Estimated by a model fitted to DFT

surrogate r2SCAN+rVV10 gives Im-3m tantalum (110) on a P2_13 cobalt monosilicide (110) substrate a work of separation of 4.16 J/m^2. surrogate r2SCAN+rVV10 gives F-43m aluminum phosphide (100) on a P6_3mc magnesium telluride (11-20) substrate a work of separation of 1.07 J/m^2. surrogate r2SCAN+rVV10 predicts that Cmcm SrSn (111) on a Pbam Ru5Si3 (110) substrate has a work of separation of 2.44 J/m^2. surrogate r2SCAN+rVV10 predicts that R-3m RbLuO2(0001) on Pm-3m CsBr(110) has a work of separation of 0.24 J/m^2. surrogate r2SCAN+rVV10 gives P6_3/mmc erbium (0001) on an I4/mmm diplatinum silicide (101) substrate a work of separation of 3.99 J/m^2. surrogate r2SCAN+rVV10 predicts that Fm-3m AgCl(100) on Pnma CaZrO3(001) has a work of separation of 0.73 J/m^2. surrogate r2SCAN+rVV10 predicts that Ir(111) on B-ended YB2(0001) (aluminium diboride structure) (remark: this method has passed no lab check, and failed one on pairs that react) has a work of separation of 5.51 J/m^2. surrogate r2SCAN+rVV10 gives I4/mcm dimolybdenum boride (001) on a P2_1/c tricalcium tungstate (010) substrate (remark: this method failed a lab check: work of separation) a work of separation of 2.09 J/m^2. surrogate r2SCAN+rVV10 gives Pm-3m VIr3 (111) on a Pa-3 palladium diantimonide (100) substrate a work of separation of 2.49 J/m^2. surrogate r2SCAN+rVV10 gives Fd-3m Ti2C(110) on Fm-3m Ag(110) a work of separation of 3.1 J/m^2. surrogate r2SCAN+rVV10 gives Fm-3m scandium monoselenide (100) on a Pnma yttrium scandate (001) substrate (remark: this method failed a lab check: work of separation) a work of separation of 1.13 J/m^2. surrogate r2SCAN+rVV10 predicts that P4/mmm TaRu (110) on a P6_3mc copper(I) iodide (10-10) substrate (remark: this method failed a lab check: work of separation) has a work of separation of 2.13 J/m^2. surrogate r2SCAN+rVV10 predicts that Pm-3m CuAu3 (111) on a P4_2/mnm zinc fluoride (101) substrate (remark: this method failed a lab check: work of separation) has a work of separation of 0.67 J/m^2. surrogate r2SCAN+rVV10 predicts that Fm-3m aluminum (100) on a C2/m tantalum diantimonide (10-1) substrate has a work of separation of 1.14 J/m^2. surrogate r2SCAN+rVV10 gives Sb(0001) on CaMoO4(001) (scheelite structure) (remark: this method failed a lab check: a work of adhesion's change between two substrates) a work of separation of 0.26 J/m^2. surrogate r2SCAN+rVV10 gives Pm-3m potassium auride oxide (100) on a Fm-3m lithium bromide (100) substrate a work of separation of 0.3 J/m^2. surrogate r2SCAN+rVV10 gives I4_1md niobium phosphide (101) on an I4/mcm Nb5Ge3 (101) substrate a work of separation of 3.78 J/m^2. surrogate r2SCAN+rVV10 gives I4/mcm Cr5B3(101) on C2/c BiO2(100) (remark: this method failed a lab check: work of separation) a work of separation of 3.28 J/m^2. surrogate r2SCAN+rVV10 gives Fm-3m cobalt(II) oxide (100) on a Pbam lead zirconate (001) substrate a work of separation of 2.15 J/m^2. surrogate r2SCAN+rVV10 gives P4/nmm thulium oxyiodide (001) on a Fm-3m potassium hydride (110) substrate a work of separation of 0.19 J/m^2. surrogate r2SCAN+rVV10 gives I4/mmm indium (110) on an I4/mcm Ir3Si (001) substrate a work of separation of 3.28 J/m^2. surrogate r2SCAN+rVV10 gives Cmcm yttrium monosilicide (001) on a P-1 HZO (001) [baddeleyite (001)] substrate (remark: this method failed a lab check: work of separation) a work of separation of 1.76 J/m^2. surrogate r2SCAN+rVV10 predicts that P6_3/mcm Sc5Ge3 (10-11) on a P6_3/mmc samarium (0001) substrate has a work of separation of 2.23 J/m^2. surrogate r2SCAN+rVV10 gives R-3m molybdenum diboride (10-14) on a Pm-3m uranium trioxide (110) substrate (remark: this method failed a lab check: work of separation) a work of separation of 1.56 J/m^2.